// Sr2LiIO6 (space group P21/c): ML-estimated highest zone-centre phonon frequency is 730 cm-1
hexagonal Ce2Al2Fe (P6_3/mmc, No. 194) has a room-temperature ML-estimated lattice constant a of 8.10 ångströms.
Example 2.3. Rb3As2Cl9 has an ML-estimated ionization energy of 6.6 eV.
Figure 3. Structure of AlIn2Sb3, whose ML-estimated band-gap energy is 1.00 electron-volts.
The ML-estimated mean atomic volume of Ni0.92Rh0.08Pt3 is on the order of 14.2 Å³.
Reminder to self: ML-estimated lattice constant a of hexagonal Na2ZnC (P6_3/mmc, No. 194) = 3.96 Å.
The ML-estimated thermal conductivity of Y2Ca2SnO7 has a value of 6.1 W m⁻¹ K⁻¹.
Hg3I8Rb2's ML-estimated bandgap is 2.3 electron-volts.
Sc6Sb5Te exhibits an ML-estimated thermal conductivity of 19.1 W/(m K).
Nb0.06Re0.94B2 (P6/mmm) datasheet
ML-estimated a-axis lattice constant (typ.): 2.633 Angstrom
Does anyone have the ML-estimated fundamental gap of K0.8Na0.2BiTe2 handy?
It's 0.07 electron volts.
We study Rb3CdB5O10, whose ML-estimated highest optical phonon frequency is 1474 cm⁻¹.